orthorhombic PdF4 (100)/orthorhombic MgB7 (011) junction by ML-r2SCAN+rVV10 with HSE06 band edges -> valence band step from the substrate to the film -1.30 eV
Pnnm PtO2(110) on I41/amd ErVO4(110) by ML-r2SCAN+rVV10 with HSE06 band edges (remark: 4f levels left out) -> valence band step from the substrate to the film 1.43 eV
benitoite-type BaTiSi3O9 (0001)/cubic CsCl (110) junction by ML-r2SCAN+rVV10 with HSE06 band edges -> valence band step from the substrate to the film -0.35 eV
Fm-3m NaCl(110) on Fd-3m ZnAl2S4(110) by ML-r2SCAN+rVV10 with HSE06 band edges -> valence band step from the substrate to the film -1.47 eV
orthorhombic Al2TiO5 (010)/cubic PbSe (100) junction by ML-r2SCAN+rVV10 with HSE06 band edges -> valence band step from the substrate to the film -4.03 eV
trigonal Te (10-10)/monoclinic LaNbO4 (110) junction, fit 2 by ML-r2SCAN+rVV10 with HSE06 band edges -> valence band step from the substrate to the film 1.89 eV
cubic Bi2Sn2O7 (110)/monoclinic SrBi2O4 (100) junction by ML-r2SCAN+rVV10 with HSE06 band edges -> valence band step from the substrate to the film -0.53 eV
R3m InSe(0001) on Fm-3m CaF2(110) by ML-r2SCAN+rVV10 with HSE06 band edges -> valence band step from the substrate to the film 3.20 eV